Estimated by a model fitted to DFT

formula, space group, system, theory, remark, result
cubic diamond (C), -, Be_C-Be_C complex, ML-predicted HSE06, -, pair binding energy at total charge -1 3.39 eV
Ti, -, "vacancy-mediated Sr_Ti (V_Ti partner), hcp", ML-predicted r2SCAN, -, long-range migration barrier 1.09 eV
2H-MoS2, P63/mmc, Y on the Mo sublattice adjacent to C on the Mo sublattice, ML-estimated HSE06, shallow levels aren't counted, transition level above valence band (-2/-3) 1.1 eV
"Hf0.5Zr0.5O2 in hafnia's polar orthorhombic form, with Hf and Zr in alternate (001) planes", -, In on Zr's site next to W on Hf's site, estimated HSE06, -, binding energy (positive if they attract) (Fermi level at the host's own trapped hole's level) 0.05 eV
wurtzite GaN, -, "antimony at a gallium site next to an extra, interstitial copper atom", ML-estimated HSE06, shallow levels aren't counted, +3/+1 ionization level above the VBM 1.97 eV
low quartz (SiO2), -, single O interstitial and one Cu atom in an interstitial position side by side, estimated HSE06, shallow levels aren't counted, position of the -1/-3 level above the VBM 7.68 eV
zinc-blende SiGe, -, "nearest-neighbour configuration of substitutional Al on the Si site and a single Sr atom replacing Si, an ordered alloy", ML-HSE06, shallow levels aren't counted, 0/-1 thermodynamic level (from VBM) 0.17 eV
monoclinic ZrO2, -, complex of an empty Zr lattice site and the Se_O substitutional defect at nearest-neighbour separation, ML-estimated HSE06, -, defect-pair binding energy for Se_O(+2) + v_Zr(0) → Se_O–v_Zr(+2) 4.94 eV
ZnSe, F-43m, "vacancy-mediated P_Zn (V_Zn partner) [+1], zinc-blende", ML-estimated HSE06, -, migration barrier 2.57 eV
baddeleyite-type HfO2, -, complex of the Mn interstitial and substitutional N on the O site at nearest-neighbour separation, surrogate HSE06, shallow levels aren't counted, thermodynamic +4/+3 level above the valence band 1.26 eV
litharge-type SnO, -, complex of substitutional Ga on the Sn sublattice and P replacing an O atom, surrogate HSE06, -, binding energy in the neutral charge state 0.94 eV
La2O3, P-3m1, "Pd on interstitial sites carrying total charge +2, hexagonal", ML-predicted r2SCAN, -, long-range migration barrier 1.49 eV
tetragonal SrTiO3, I4/mcm, Sr monovacancy paired with one Sn atom in place of a host Sr atom at nearest-neighbour distance, ML-predicted HSE06, -, binding energy associated with Sn_Sr(+2) + v_Sr(0) → Sn_Sr–v_Sr(+2) 0.27 eV
zinc-blende GaSb, F-43m, Hf replacing a Ga atom beside Br at a Sb site, estimated HSE06, shallow levels aren't counted, ε(+1/-1) above the valence band maximum 0.65 eV
"hafnon, HfSiO4", -, nearest-neighbour pair of Zn at a site normally held by Si and the P_O substitutional defect, surrogate HSE06, shallow levels aren't counted, position of the -2/-3 level above the VBM 4.24 eV
diamond cubic Si, Fd-3m, Ni at an interstitial site paired with Ge substituting for Si at nearest-neighbour distance, ML-HSE06, -, binding energy at E_F = mid-gap -0.07 eV
β-Ga2O3, -, Ta on interstitial sites in the +2 charge state, ML-predicted r2SCAN, -, hopping barrier for long-range diffusion 1.36 eV
zinc-blende InP, -, Cd_In substitutional defect and substitutional F on the P site on neighbouring sites, ML-predicted HSE06, -, E_B (neutral) 1.77 eV
anatase TiO2, -, "nearest-neighbor pair of an extra, interstitial C atom and N at an O site", ML-predicted HSE06, shallow levels aren't counted, "+1/-1 level, VBM-referenced 3.55 eV"
CdTe, -, "O_Te bound to a nearest-neighbour Te vacancy with charge 0, zinc-blende", ML-r2SCAN, -, long-range migration barrier 1.69 eV
wurtzite AlN, P63mc, Ga replacing an Al atom paired with Se in place of one N atom, ML-estimated HSE06, shallow levels aren't counted, 0/-1 level relative to the VBM 5.45 eV
hexagonal GeO2, -, C substituting for O as a nearest neighbour of one Al atom in place of a host Ge atom, surrogate HSE06, shallow levels aren't counted, ε(-1/-2) − E_V 5.2 eV
zinc-blende ZnS, F-43m, Sr on Zn's site next to interstitial Fe, ML-predicted HSE06, -, binding energy (attraction positive) for Sr_Zn(0) + Fe_i(0) → Sr_Zn–Fe_i(0) 0.16 eV
BeO, -, "W on interstitial sites with charge 0, wurtzite", surrogate r2SCAN, -, diffusion barrier 2.04 eV